formula & method & remark & mean bond length [Å] \\
\hline
amorphous Si60Hf22Zr18 oxynitride with 45% N & ML-r²SCAN+rVV10 & a learned potential made the glass & 1.92 \\
glassy Se-In-Ag (29 at.% In and 8 at.% Ag, balance Se) & ML-r²SCAN+rVV10 & a learned potential made the glass & 2.67 \\
glassy As-Ge-Se (36 at.% Ge and 27 at.% Se, balance As) & ML-r²SCAN+rVV10 & a learned potential made the glass & 2.46 \\
a-Zr-C (22 at.% C, balance Zr, density 2.525 g/cm³) & ML-r²SCAN+rVV10 & a learned potential made the glass & 2.61 \\
a-Co-B-Si (22 at.% B and 5 at.% Si, balance Co) & ML-r2SCAN & a learned potential made the glass & 2.39 \\
amorphous As68Zn23Ti9 oxide & ML-r²SCAN+rVV10 & a learned potential made the glass & 1.84 \\
a-Ca-La (31 at.% La, balance Ca) & ML-r2SCAN & a learned potential made the glass & 3.58 \\
tantalum bismuth aluminum oxide glass (Bi/(Ta+Bi+Al) = 0.26, Al/(Ta+Bi+Al) = 0.2) & ML-r²SCAN+rVV10 & a learned potential made the glass & 2.04 \\